Surrogate-model predictions

ML-predicted HSE06 predicts that vanadium at an interstitial site adjacent to Si on the C site in 4H-SiC (remark: shallow levels aren't counted) has a transition level above valence band (+3/+2) of 0.93 eV.
surrogate HSE06 predicts that a La$_{\mathrm{Hf}}$-Ag$_{\mathrm{Hf}}$ pair in baddeleyite-type HfO$_2$ has a binding energy (positive if they attract) (Ag_Hf(-3) + La_Hf(-1) → Ag_Hf–La_Hf(-4)) of -0.28 eV.